CaHfO3/K0.5Ag0.5TaO3 on BaTi0.75Ge0.25O3(001)
functional: an ML model of a dielectric-dependent hybrid+SOC
remark: this method failed a lab check
hole barrier from the first layer into the second: -0.6 eV

NbFe on a-Al2O3
functional: ML-r2SCAN meta-GGA
remark: a learned potential made the glass; this method failed a lab check
effective work function: 3.9 eV

B11Fe40Hf24Si25 glass
functional: ML-r2SCAN meta-GGA
remark: a learned potential made the glass
formation energy: -0.2 eV/atom

cubic HfNa8Sb4 (Fd-3m)
functional: ML-r²SCAN+rVV10
remark: without LO-TO splitting
highest zone-center phonon: 221 cm-1

orthorhombic Pt6Sc2Zn5 (Imm2)
functional: ML-r2SCAN meta-GGA
estimated band gap: 0.0 eV

amorphous Ta63Ge14Hf12Si11 oxide
functional: ML-r2SCAN meta-GGA
remark: a learned potential made the glass
static dielectric constant: 14

NiTiO3(0001) (R-3)/TaN(100) (Fm-3m) stack, lattice match 2
functional: ML-r²SCAN+rVV10
remark: this method failed a lab check
work of separation: 2.0 J/m²

CaGeN2(110) (I-42d)/CrO2(100) (P42/mnm) stack
functional: ML-r²SCAN+rVV10
remark: this method failed a lab check
work of separation: 1.9 J/m²

monoclinic ordered GeTe0.5Se0.5 (Pm), iodine substituting for tellurium
functional: ML-HSE06 hybrid DFT
remark: further charges may be stable
transition level above valence band (+1/0): 0.3 eV

Sc2AlC (R-3m)
functional: ML-r2SCAN meta-GGA
plasma frequency: 3.7 eV

orthorhombic O6RbTaTe (Imma)
functional: ML-r2SCAN meta-GGA
hole mass: 2.5 m_e

orthorhombic As10Ca2Li3 (Pbam), (1 1 0) slab
functional: ML-r²SCAN+rVV10
work function: 4.3 eV